Surrogate-model predictions for real and hypothetical materials (not calculations)

ML-r2SCAN+rVV10 run on orthorhombic potassium trisulfide (110)/trigonal tin disulfide (0001) junction (remark: this method failed a lab check) finished: work of separation = 0.24 J/m²
ML-r2SCAN+rVV10 run on tetragonal tin(110)/cubic magnesium aluminate (100) junction (remark: this method failed a lab check) finished: work of separation = 1.08 J/m²
ML-r2SCAN+rVV10 run on Pm-3m ScRh3(100) on P63/mmc ScAl3C3(0001) (remark: this method failed a lab check) finished: work of separation = 3.17 J/m²
ML-r2SCAN+rVV10 run on Pm-3m LaSn3(110) on P42/nmc ZrO2(001) (remark: this method failed a lab check) finished: work of separation = 1.00 J/m²